Estimated by a model fitted to DFT

1. GeO2 [P42/mnm], interstitial Co atoms in the 0 charge state, rutile: ML-predicted r2SCAN hopping barrier for long-range diffusion 0.28 eV
2. HfO2 [Pca21], nitrogen hopping via vacancies, polar orthorhombic, on O's site, paired with a vacancy of O, charge -1: ML-estimated r2SCAN long-range migration barrier 2.73 eV
3. diamond, mobile interstitial Br, q = 0: surrogate r2SCAN migration enthalpy 4.94 eV
4. GaAs, As-site C with an adjacent As vacancy in the +2 charge state, zinc-blende: surrogate r2SCAN migration barrier 2.3 eV
5. Si, interstitially diffusing Ta carrying total charge +2, diamond-cubic: ML-predicted r2SCAN migration barrier 2.33 eV
6. Ru, Ru-site W with an adjacent Ru vacancy, hcp: estimated r2SCAN activation energy for migration 2.41 eV
7. BeO [P63mc], migration of interstitial Cr, wurtzite, charge +2: ML-r2SCAN long-range migration barrier 1.66 eV
8. CaF2, N(F) diffusing via V(F) with charge -1, fluorite-type: ML-r2SCAN migration enthalpy 1.46 eV
9. LiTaO3 [R3c], Ni on interstitial sites [+1], rhombohedral: estimated HSE06 migration barrier 1.18 eV
10. Y2O3 [Ia-3], P_O bound to a nearest-neighbour O vacancy in the +3 charge state, bixbyite: estimated HSE06 hopping barrier for long-range diffusion 1.76 eV
11. SiC, Cr on the Si site paired with a Si vacancy in charge state +2, 4H: ML-estimated r2SCAN migration energy 5.78 eV
12. rhombohedral LaAlO3 [R-3c], migration of the vanadium interstitial, q=+5: surrogate r2SCAN migration barrier 2.66 eV